Estimates from a network trained on simulations for materials that may not exist (not simulated directly):

Formula & Symmetry & Case & Functional & Remark & Result \\
\hline
Ag3Sn(100) (Pmmn)/ZnS(110) (F-43m) stack & - & - & ML-r²SCAN+rVV10 with HSE06 band edges & this method failed a lab check & n-type barrier height 1.58 eV \\
bilayer SnBiCl5 & - & - & ML-r²SCAN+rVV10 & this method failed a lab check & W_sep 0.215 J m⁻² \\
HfO2 with a Ru3Ir overlayer & - & - & ML-r²SCAN & a learned potential made the glass & work of separation W_sep without relaxation 2.07 J m⁻² \\
(110) Re2In surface & I4/mmm, tetragonal & - & ML-r²SCAN & - & E_vac − EF 4.56 eV \\
amorphous Sr47Si40Mg13 oxide & - & - & ML-r²SCAN & a learned potential made the glass & formation energy E_f -3.14 eV per atom \\
interface of In0.125Ga0.875As0.125Sb0.875 with HgMgSe (68.75% Hg), coherently strained to (001)-oriented InP & - & - & ML-HSE06 with spin–orbit coupling & this method failed a lab check & conduction band offset ΔEc (positive if lower in the first layer) -0.99 eV \\
BiAmV2O8 & I-4m2, tetragonal & - & ML-r²SCAN & - & estimated bandgap energy 0.54 eV \\
W3O & R-3c & (11-23) surface & ML-r²SCAN & - & surface energy per unit area 2.05 J m⁻² \\
(010) BiHgW2O8 surface & P-1, triclinic & - & ML-r²SCAN+rVV10 & - & ionisation energy 6.29 eV \\
TaZn2GaCuSn & R3m, rhombohedral & - & ML-r²SCAN & - & modulus of elasticity in shear 55 GPa \\
SiI2Br & Pnma, orthorhombic & - & ML-r²SCAN+rVV10 & - & effective mass of holes 2.47 m₀ \\
interface of InAlSb (18.75% In) with In0.1875Al0.8125As0.125Sb0.875, coherently strained to (001)-oriented InP & - & - & ML-HSE06 with spin–orbit coupling & this method failed a lab check & conduction band offset ΔEc (positive if lower in the first layer) 0.02 eV \\